Learned estimates of DFT results for real and hypothetical materials (not simulated directly):

With ML-r2SCAN+rVV10, we obtain for an α-W(110)/magnesium heptaboride (011) stack (remark: this method failed a lab check) a work of separation of 4.3 J/m2.
With ML-r2SCAN+rVV10, we obtain for a tantalum carbide (100)/BST50(110) [perovskite (100)] stack (remark: this method failed a lab check) a work of separation of 1.8 J/m2.
Calculations on Fd-3m PrMg2(100) on Fd-3m Si(111) with ML-r2SCAN+rVV10 (remark: this method failed a lab check) yield a work of separation of 2.6 J/m2.
With ML-r2SCAN+rVV10, we obtain for a Sb2Te(0001)/zirconium diselenide (0001) stack, coincidence cell 2 (remark: this method failed a lab check) a work of separation of 0.3 J/m2.
With ML-r2SCAN+rVV10, we obtain for a LuPd(110)/protactinium diantimonide (001) [P4/nmm] stack (remark: this method failed a lab check) a work of separation of 1.9 J/m2.
With ML-r2SCAN+rVV10, we obtain for a lead tetrafluoride (001)/Na2HgO2(001) stack (remark: this method failed a lab check) a work of separation of 0.8 J/m2.
Calculations on P21/m Zn3Mo2O9(001) on F-43m CdS(111)A with ML-r2SCAN+rVV10 (remark: this method failed a lab check) yield a work of separation of 0.8 J/m2.
Calculations on a scandium trialuminide (110)/ScNiSb(100) stack with ML-r2SCAN+rVV10 (remark: this method failed a lab check) yield a work of separation of 2.4 J/m2.